Surrogate-model predictions

[ML-estimated HSE06] wurtzite ZnO, Cl atom at an interstitial site beside a Cu_Zn substitution (remark: shallow levels aren't counted): thermodynamic charge transition level (+1/0) from the valence band = 1.84 eV
[ML-estimated HSE06] zircon, ZrSiO4, La_Zr-Cu_i pair: stabilization energy of the pair in La_Zr(0) + Cu_i(+2) → La_Zr–Cu_i(+2) = 1.05 eV
[surrogate HSE06] monoclinic HfO2, C_O-Be_i pair (remark: shallow levels aren't counted): +6/+2 thermodynamic level below the CBM = 3.46 eV
[ML-HSE06] Ge-I, one Sn atom in place of a host Ge atom and Mn at an interstitial site on neighbouring sites: stabilization energy of the pair in Sn_Ge(0) + Mn_i(+1) → Sn_Ge–Mn_i(+1) = 0.11 eV
[ML-HSE06] CuAu-I ordered InGaAs2, substitutional F on the As site as a nearest neighbour of substitutional Nb on the Ga site, an ordered alloy: binding energy (positive if they attract) (Fermi level at the conduction band's bottom) = 0.83 eV
[estimated HSE06] HfSiO4 (space group I41/amd), N_O + V_O complex in the 0 charge state, zircon-type: migration barrier = 3.25 eV
[ML-estimated HSE06] α-Al2O3, extra Ni atom between lattice sites adjacent to a single Br atom replacing O (remark: shallow levels aren't counted): (+1/0) level measured from the valence band maximum = 7.06 eV
[ML-HSE06] silicon, nearest-neighbour configuration of a single Cl atom replacing Si and the Ga-on-Si substitution (remark: shallow levels aren't counted): +1/0 thermodynamic level (from VBM) = 0.91 eV
[ML-predicted r2SCAN] ZnSe, interstitially diffusing Fe with charge +2, zinc-blende: activation energy for migration = 0.67 eV
[ML-estimated HSE06] wurtzite GaN, C_i-H_i complex (remark: shallow levels aren't counted): (+3/+1) level measured from the valence band maximum = 0.49 eV
[ML-estimated HSE06] quartz (SiO2) (space group P3221), Nb on Si's site next to Te on O's site (remark: shallow levels aren't counted): transition level above valence band (+3/+2) = 0.68 eV
[estimated HSE06] rutile GeO2, C replacing an O atom next to Zn at a Ge site: complex binding energy with E_F at mid-gap = 3.32 eV
[estimated HSE06] beta-Si3N4, nearest-neighbor pair of a Si vacancy and Ag replacing a Si atom (remark: shallow levels aren't counted): position of the -3/-4 level above the VBM = 3.23 eV
[ML-HSE06] C (space group Fd-3m), migration of interstitial zinc, diamond-cubic, charge 0: kinetic barrier to long-range diffusion = 2.31 eV
[ML-HSE06] HfZrO4 (space group Pc), complex of an extra, interstitial N atom and a Na_i interstitial, an ordered alloy: fixed-charge binding energy (q = +4) = -0.08 eV
[ML-HSE06] 4H-SiC (space group P63mc), F at a C site next to a N atom occupying a Si site: association energy for F_C(+1) + N_Si(0) → F_C–N_Si(+1) = 2.67 eV
[ML-HSE] w-AlN, B replacing Al complexed with an interstitial vanadium atom (remark: shallow levels aren't counted): (-1/0) level relative to the valence band maximum = 5.11 eV
[surrogate r2SCAN] Y3Al5O12, Br_i with charge +1, garnet: energy barrier for diffusion (excluding formation) = 1 eV
[estimated r2SCAN] TiO2 (space group P42/mnm), vacancy-mediated Fe_Ti (V_Ti partner) in the 0 charge state, rutile: activation energy for migration = 1.87 eV
[ML-estimated r2SCAN] zinc-blende BAs, +2 state of mobile interstitial Hf: hopping barrier for long-range diffusion = 2.65 eV
[surrogate HSE06] β-Ga2O3 (space group C2/m), Na on the Ga site beside substitutional Ge on the Ga sublattice: neutral binding energy = 3.69 eV
[ML-predicted HSE06] monoclinic ZrO2, W_Zr substitutional defect next to an interstitial Cr atom (remark: shallow levels aren't counted): ε(0/-1) above the valence band maximum = 4.55 eV
[surrogate HSE06] zinc-blende GaAs (space group F-43m), Cu-on-Ga substitution and Mg occupying one Ga site side by side: complex binding energy for total charge 0 = 0.16 eV
[ML-HSE06] crystalline InGaZnO4, with Ga and Zn ordered in rows, As_Zn-Mg_Zn complex: binding energy (attraction positive) for As_Zn(+2) + Mg_Zn(0) → As_Zn–Mg_Zn(+2) = 0.03 eV
[ML-HSE06] cubic BN, Mo-on-B substitution in the first coordination shell of O at a site normally held by N (remark: shallow levels aren't counted): +4/+3 level relative to the VBM = 0.05 eV
[estimated HSE06] SnO (space group P4/nmm), S migration by the interstitial mechanism, tetragonal, charge 0: migration barrier = 0.89 eV
[estimated HSE06] bixbyite Sc2O3, 1NN complex of Ca on the Sc sublattice with the Fe-on-Sc substitution: reaction energy gain for Ca_Sc(0) + Fe_Sc(+1) → Ca_Sc–Fe_Sc(+1) = 0.65 eV
[ML-predicted HSE06] ZB InP, Ba occupying one In site and an extra Cl atom between lattice sites on neighbouring sites: neutral complex dissociation energy = 1.41 eV
[ML-r2SCAN] zinc-blende ZnS, Br interstitial, q = +3: activation energy for migration = 1.11 eV